ML-r2SCAN+rVV10 with HSE06 band edges predicts that the V_{Zn} defect in Sb2MgZnTe5 [Cmc21, orthorhombic] (in the growth that favours it most) (remark: further charges may be stable) has a formation energy ΔE_f with the Fermi level at the center of the bandgap of 0.20 eV.
an ML model of the study of a defect (r2SCAN, against HSE06's band edges) predicts that the In_{Si} defect in carborundum [P63mc, hexagonal] (remark: further charges may be stable) has an energy of formation of the defect with the Fermi energy at the gap centre, in the growth limit that favours it of 3.23 eV.
ML-r2SCAN with HSE06 band edges predicts that the N_{S} defect in NaScGa4S8 [Fddd, orthorhombic] (in the growth that favours it most) (remark: further charges may be stable) has a formation energy ΔE_f with the Fermi level at the center of the bandgap of 1.90 eV.
an ML model of the study of a defect (r2SCAN+rVV10, against HSE06's band edges) gives the H_{i} defect in NaAgAs2Se4 [Pc, monoclinic] (remark: further charges may be stable) an energy of formation of the defect with the Fermi energy at the gap centre, in the growth limit that favours it of 1.34 eV.